Estimated by a model fitted to DFT

compound; case; theory; result
zinc-blende GaP; sodium atom at an interstitial site beside a copper interstitial; ML-predicted HSE06; binding energy, neutral complex from neutral partners 1.17 eV
monoclinic ZrO2; one S atom in place of a host O atom as a nearest neighbour of La substituting for Zr; ML-HSE06; fixed-charge binding energy for La_Zr(+1) + S_O(+6) → La_Zr–S_O(+7) 1.1 eV